cubic Ta2VPt (110) surface (Fm-3m); ML-RPBE; E_ad of N using RPBE -2.31 eV
orthorhombic Ho6Ir5 (010) surface (Immm); ML-RPBE; NH adsorption energy (RPBE) -0.65 eV
cubic Mo3Si (trimolybdenum silicide) (Pm-3n), (211)-oriented surface; ML-RPBE; E_ad of O using RPBE -1.30 eV
LiTaGeO5 (Pnma), (010) surface; an ML model of the study of adsorption in HSE06 (starting from r²SCAN's structures); adsorption energy E_ads of CO calculated with the HSE06 hybrid functional -0.25 eV
tetragonal Pd8Te (301) surface (I4/mmm); ML-BEEF-vdW, on RPBE's structures; energy of adsorption E_ad of sulfur at the BEEF-vdW level -1.45 eV
tetragonal MnNi14Al (110) surface (P4/mmm); ML-r2SCAN; E_ads(F) from r2SCAN -1.08 eV
Pr4TlTe3 (I4/mmm), (100) surface; ML-r2SCAN; r2SCAN E_ad(H2O) -0.73 eV
hexagonal ScBeSi (20-21) surface (P-6m2); an ML model of the study of adsorption in HSE06 (starting from r²SCAN's structures); ΔE_H* (HSE06) -1.01 eV